Surrogate-model predictions

Pm-3m LaMg(110) on I4/mmm In(101); surrogate r²SCAN+rVV10; ideal work of separation: 1.78 J m⁻²
Ni₅Ge₃(100)/ZrSiO₄(100); surrogate r²SCAN+rVV10 (remark: this method failed a lab check: work of separation); ideal work of separation: 1.05 J m⁻²
I4/mmm NbPd3(001) on Fm-3m PaAs(100); surrogate r²SCAN+rVV10; ideal work of separation: 3.77 J m⁻²
SrO₂(001)/LiCl(100); surrogate r²SCAN+rVV10; ideal work of separation: 0.72 J m⁻²